ML estimates (not simulated directly)

Calculations on a tetragonal Ca3CsSiAs(101) slab (P4/nmm) with ML-r²SCAN yield a surface formation energy of 0.43 J/m^2.
With ML-r²SCAN, we obtain for tetragonal InMg2AgTe4 (I-42m) a bulk modulus of 39.0 GPa.
With ML-r2SCAN with hybrid band edges, we obtain for the a-Sc0.7Al0.3O1.5/4H-SiC heterojunction (remark: a learned potential made the glass; this method failed a lab check) a conduction band offset (Sc0.7Al0.3O1.5 minus 4H-SiC) of 0.89 eV.
With ML-r²SCAN, we obtain for Pt/Cr site exchange in orthorhombic Pt2Ni6Fe5CrLa (Cmm2) (charge: 0) a site-exchange energy for two neighboring atoms of 0.19 eV.
With ML-HSEsol, we obtain for ZnSnP2 (I-42d) (remark: without LO-TO splitting) a highest Γ-point phonon frequency of 370 cm^-1.
Calculations on monoclinic Ni4Co3Ce14AsO39 (P2/c) with ML-r2SCAN+U and HSE06 yield an electronic dielectric constant of 6.31.
With ML-r2SCAN+rVV10 with HSE06 band edges, we obtain for a BaPd(010) contact to Sc2Te3(001) (remark: this method failed a lab check) an n-type Schottky barrier of 0.06 eV.
Calculations on trigonal HfSeS (P3m1) (at 300 K) with ML-r2SCAN+rVV10 yield an isotopically pure κ_ph of 10.5 W/(m·K).
With ML-r²SCAN, we obtain for a monoclinic BiHg8CrN2(001) slab (Pm) a WF of 4.20 eV.
With ML-r2SCAN with HSE06's shift, we obtain for amorphous Sb28Ge26Se46 (remark: a learned potential made the glass; this method failed a lab check) an estimated Tauc optical gap of 0.75 eV.
With ML-r2SCAN+rVV10 with HSE06 band edges, we obtain for ZnSe(110) on BAs(110) a valence band offset of ZnSe with respect to BAs of -1.29 eV.
With ML-r²SCAN, we obtain for monoclinic MnGe2F6 (C2/c) a hole mass of 5.4 m_0.
Calculations on a crystalline Zr3Nb/a-HfO2 gate stack, interfacial oxygen 7 nm⁻² with ML-r²SCAN (remark: a learned potential made the glass; this method failed a lab check) yield a WF_eff of 3.55 eV.
With ML-r2SCAN+U, we obtain for a tetragonal MoWS6(110) slab (P4_122) a surface formation energy of 0.16 J/m^2.
With ML-r²SCAN, we obtain for Ca and Sr on each other's sites in Sr2Ca6Rh (Fm-3m) (charge: 0) a site-exchange energy for two neighboring atoms of 0.13 eV.
Calculations on a-Ta-Bi-Ga-O (cation ratio Ta:Bi:Ga = 65:22:13) with ML-r2SCAN+rVV10 (remark: a learned potential made the glass) yield a Young's modulus of elasticity of 79 GPa.
Calculations on CuSi2BBi4 (I-42m) with ML-HSE06+D3 yield a formation energy of 0.26 eV/atom.
Calculations on amorphous Zr81N19 at 2.531 g/cm³ with ML-r2SCAN+rVV10 (remark: a learned potential made the glass) yield a ΔE_form of -0.53 eV/atom.
With ML-r2SCAN+rVV10, we obtain for monoclinic Nb3Te8P3Se2Cl6 (P2_1/c) an estimated band gap of 1.00 eV.
Calculations on monoclinic Ti6Hf8La3N11 (Cm) with ML-r²SCAN yield a bulk resistivity at room temperature of 57 uOhm cm.
With ML-r2SCAN with HSE06's shift, we obtain for amorphous La-doped K2O (20 cation % La) (remark: a learned potential made the glass; this method failed a lab check) an estimated Tauc optical gap of 3.13 eV.
Calculations on c-BN(110) with a HfRh overlayer with ML-r2SCAN with HSE06 band edges (remark: this method failed a lab check) yield an n-type Schottky barrier of 3.03 eV.
With ML-r²SCAN, we obtain for a monoclinic BiCaKP(100) slab (C2/m) a WF of 2.20 eV.
Calculations on a-Hf-Al-Si-O (cation ratio Hf:Al:Si = 48:31:21) with ML-r2SCAN+rVV10 (remark: a learned potential made the glass) yield a volumetric mass density of 6.26 g/cm^3.
Calculations on the (11-21) surface of TiTe2 (P6222) with ML-RPBE yield an OOH adsorption energy (RPBE) of 3.16 eV.
With ML-PBEsol+U, we obtain for orthorhombic Hg3Zn12BaO16 (Cmmm) (remark: without LO-TO splitting) a highest Γ-point phonon frequency of 601 cm^-1.
With ML-r²SCAN, we obtain for yttrium in aluminum at 850 K a grain-boundary segregation free energy ΔG_seg of -0.90 eV.
With ML-RPBE, we obtain for an orthorhombic NbCa2Na3O6(103) slab (Fddd) a CO adsorption energy (RPBE) of -0.62 eV.
With ML-r²SCAN, we obtain for a monoclinic Zr7C6(710) slab (C2/m) a WF of 3.46 eV.
Calculations on the quartz-type SiO2(0001)/CuAu(101) interface with ML-r2SCAN+rVV10 with HSE06 band edges yield an n-type Schottky barrier of 2.75 eV.
Calculations on a monoclinic Mo3K2O10(010) slab (C2/c) (from the bulk band edges) with ML-r²SCAN yield an IP of 7.17 eV.
Calculations on Si(100) with an ErPt2 overlayer, with interfacial Er with ML-r²SCAN yield an interfacial energy of -0.35 J/m^2.